Machine-learning estimates, not calculations

Q: What does surrogate HSE06 give for the nearest-neighbour pair of one S atom in place of a host O atom and substitutional Ga on the Sn site in rutile SnO2?
A: The binding energy at E_F = mid-gap is 1.38 eV.

Q: What does ML-r2SCAN give for vacancy-mediated Nb_Al (V_Al partner) [-1] in AlAs (zinc-blende)?
A: The rate-limiting migration barrier is 1.99 eV.